Zn0.77Ta0.1Ga0.08Sn0.05O1.24 glass was studied in ML-r²SCAN (remark: a learned potential made the glass), where its zero-frequency dielectric constant equals 14.4. Within ML-r2SCAN+rVV10, SiAlOxNy glass (Si:Al = 74:26, O:N = 88:12) (remark: a learned potential made the glass) is found to have a mass density (ρ) of 2.49 g/cc. Within ML-r²SCAN, Na8B2PbSe11 [C2/m, #12] is found to have an ε∞ of 5.34. a-HfO2 with a crystalline YRhN2 metal gate was studied in ML-r²SCAN (remark: a learned potential made the glass; this method failed a lab check), where its effective work function (EWF) equals 3.91 eV. A Ca self-interstitial in Ba2CaO3 [Immm, #71] was studied in ML-r2SCAN with HSE06 band edges (remark: further charges may be stable), where its (+1/0) level relative to the valence band maximum equals 3.55 eV. Within ML-r²SCAN, a neutral O-site vacancy in La6WO12 [R-3, #148] (O-rich growth conditions) is found to have an energy of formation of 6.01 eV. Pt3V2S8 [Pbam, #55] was studied in ML-r²SCAN, where its bulk modulus K equals 38.1 GPa. CsLiAc2O4 [Cmcm, #63] was studied in ML-HSE, where its estimated bandgap equals 4.29 eV. a-As55S23Se22 was studied in ML-r²SCAN (remark: a learned potential made the glass), where its zero-frequency dielectric constant equals 10.9. Within ML-r²SCAN, HfRu2FePd3Sn4 [Pm] is found to have an ωp of 2.52 eV. Within ML-HSE, InGaTe3 [P4/n, #85] is found to have an ε∞ of 7.89. Cs2Rb2PaTe4 [C2/m, #12] was studied in ML-r2SCAN+rVV10, where its me* equals 8.5 m0. Within ML-GGA-PBEsol, CaCu2Ir3 [P6/mmm, #191] is found to have a rigidity modulus of 79 GPa. Within ML-r2SCAN+rVV10, a monoclinic lanthanum(III) phosphate(11-1) slab is found to have an ionization potential (IP) of 7.30 eV. InGaAs (In content 87.5%)/AlAsSb (Sb content 50%) on a (001) In0.875Ga0.125As substrate was studied in ML-HSE06 + SOC (remark: this method failed a lab check), where its ΔEv (first layer relative to the second layer) equals 0.02 eV. amorphous Co72B22Ta6 was studied in ML-r²SCAN (remark: a learned potential made the glass), where its per-atom formation energy equals -0.01 eV atom⁻¹. Within ML-r²SCAN, Mg4Ag4As3PO16 [C2/c, #15] is found to have a rigidity modulus of 38.6 GPa. Within ML-r2SCAN+rVV10 with HSE06 band edges, a LaRh(010) (Cmcm)/Ca3SiO(100) (Pnma) stack (remark: this method failed a lab check) is found to have an n-SBH of 0.57 eV. Within ML-r2SCAN+rVV10, SiAlLaOxNy glass (Si:Al:La = 37:37:26, O:N = 86:14) (remark: a learned potential made the glass) is found to have a mass density (ρ) of 3.96 g/cc. a NbN(100) contact to 1L PdS2 was studied in ML-r2SCAN+rVV10 with HSE06 band edges (remark: this method failed a lab check), where its n-SBH equals 0.80 eV. The (02-21) surface of MgCu4As2 [R-3m] was studied in ML-r²SCAN, where its surface energy γ equals 0.74 J/m2. InGaAs (In content 31.25%)/Al0.8125Ga0.1875As0.9375P0.0625 on a (110) GaP substrate was studied in ML-HSE06 + SOC (remark: this method failed a lab check), where its ΔEc (second layer relative to the first layer) equals 0.07 eV. Sr12Bi3SbTe6S18 [P21/c, #14] was studied in ML-r²SCAN, where its rigidity modulus equals 22.4 GPa. Migration of the S vacancy in Ba2ZrS4 [I4/mmm, #139] (ion charge: -2, path: the easiest) was studied in ML-HSE06 on a learned potential's paths, where its migration energy barrier equals 0.66 eV.